compound & symmetry & case & functional & remark & result \\
\hline
a-SiO2/a-HfO2 (oxide layer: 50% La + 50% Tb) & - & - & ML-r2SCAN & a learned potential made the glass; this method failed a lab check; the HfO2 is largely crystalline & threshold shift -0.539 V \\
Nb3InO9 & P2_1/m & In-site vacancy (V_In), in the growth that favours it most & ML-r²SCAN with HSE06 band edges & further charges may be stable & formation energy with Fermi level in mid gap 2.72 eV \\
Rh3YLaS2 & P4/mmm & - & ML-r2SCAN & - & bulk modulus 120 GPa \\
IrTaCa & P4/nmm & - & ML-r2SCAN & - & plasma frequency 3.74 eV \\